Estimates, from a fitted model

Columns: ML-estimated forbidden gap [electronvolts]; ML-estimated characteristic Debye temperature [K]; ML-estimated volume per atom [Å^3]
SrAgGeAuSe4 = 1.44 163 25.6
ZnWN2 = 1.29 467 10.14
Zn0.09Mn0.91Ga2Se4 = 2.54 238 24.7
Tb2O2.92N0.08 = 4.50 387 15.19
TlPbI2.32Br0.68 = 2.29 103 39.0
GaAgSnSe4 = 1.57 193 26.1
Ba4Na0.1Ag0.9AuO6 = 2.38 256 18.20
Ba7P6H4O24 = 7.17 335 14.41
Eu0.9Ba0.1Ga2Te4 = 1.20 167 32.3
CdSe0.67S0.33 = 1.89 192 27.0
NaAl5S8 = 3.62 346 20.8
EuHgSn0.5Si0.5S4 = 2.18 208 24.3
NiH2Cl2O = 3.71 294 14.11
CsSr0.1Ba0.9F3 = 9.60 218 23.5
Tl2SbP2S7 = 2.24 170 25.4
BaZnGe2O6 = 4.30 373 14.11
RbFe2BiO5 = 1.79 327 14.50
RbNdSe1.8S0.2 = 2.87 216 31.8
Mg7Rh4Se13 = 1.10 256 21.0
Fe2B0.99P3N0.01O12 = 3.46 530 11.53
InTe0.45Se0.329S0.2O0.021 = 0.91 161 28.8
BaGd2BeO5 = 5.48 399 13.26
FeC0.92Si0.08O3 (R-3c) = 3.44 517 9.80
LuMn0.3Fe0.7O3 (P63cm) = 1.52 430 12.18
Ga0.59In0.41As0.76Sb0.24 = 0.60 270 26.0
Cs3Ce0.1Nd0.9Cl6 = 5.06 140 40.2
Cs0.96K0.04Br (Fm-3m, no. 225) = 7.06 136 41.9
lutetium(III) selenide = 2.41 216 27.0
NaGa0.53Fe0.47O2 = 2.96 440 13.32
Ba1.88Ta14.9Nb0.1O32 = 0.25 396 12.57
LaFe5Si3O15 = 2.38 564 11.18
ZnIn6S10 = 2.17 261 22.6